- LiMn$_2$O$_3$ (C2/m), paired Li-on-Mn and Mn-on-Li antisites, charge: 0: ML-r²SCAN+U energy to exchange two nearby atoms 0.27 eV
- RbNaSiF$_6$ (P312), paired F-on-Si and Si-on-F antisites, charge: 0: ML-r²SCAN energy to exchange two nearby atoms 8.36 eV
- C$_{30}$H$_{15}$IN$_9$ (P1), paired H-on-C and C-on-H antisites, charge: 0: ML-r²SCAN energy to exchange two nearby atoms 0.50 eV
- Zr$_3$In$_4$Cu$_2$Ge$_2$C$_5$ (Cm), paired In-on-Zr and Zr-on-In antisites, charge: 0: ML-r²SCAN energy to exchange two nearby atoms 2.47 eV
- TiSi$_8$N$_{12}$ (Pm), paired Ti-on-Si and Si-on-Ti antisites, charge: 0: ML-r²SCAN energy to exchange two nearby atoms 0.53 eV
- YAuTe2 (Amm2), Au and Te on each other's sites, charge: 0: ML-r²SCAN energy to exchange two nearby atoms 1.60 eV
- MgZnSb$_2$ (Pca2$_1$), paired Zn-on-Mg and Mg-on-Zn antisites, charge: 0: ML-r²SCAN energy to exchange two nearby atoms 0.31 eV
- TaNb$_2$Ru (F$\bar{4}$3m), paired Ta-on-Ru and Ru-on-Ta antisites, charge: 0: ML-r²SCAN energy to exchange two nearby atoms 0.17 eV
- SrCoAl$_6$ (P4/mmm), paired Co-on-Al and Al-on-Co antisites, charge: 0: ML-r²SCAN energy to exchange two nearby atoms 0.82 eV
- Te$_3$Mg$_7$Ni (P6$_3$/mmc), paired Mg-on-Te and Te-on-Mg antisites, charge: 0: ML-r²SCAN energy to exchange two nearby atoms 2.69 eV
- Ba$_3$YIr$_8$ (R3m), paired Ba-on-Y and Y-on-Ba antisites, charge: 0: ML-r²SCAN energy to exchange two nearby atoms 0.02 eV
- TiCuSi (P6$_3$mc), paired Cu-on-Ti and Ti-on-Cu antisites, charge: 0: ML-r²SCAN energy to exchange two nearby atoms 1.93 eV
- In3AlP4 (P-43m), Al and In on each other's sites, charge: 0: ML-r²SCAN energy to exchange two nearby atoms -0.09 eV
- Ag$_2$GeTe$_3$ (Imm2), paired Ag-on-Ge and Ge-on-Ag antisites, charge: 0: ML-r²SCAN+rVV10 energy to exchange two nearby atoms 0.93 eV
- Ca$_2$Zn$_2$P$_3$ (C2/m), paired Zn-on-Ca and Ca-on-Zn antisites, charge: 0: ML-r²SCAN energy to exchange two nearby atoms 2.38 eV
- Zr$_6$FeIn$_2$ (P$\bar{6}$2m), paired In-on-Zr and Zr-on-In antisites, charge: 0: ML-r²SCAN energy to exchange two nearby atoms 1.13 eV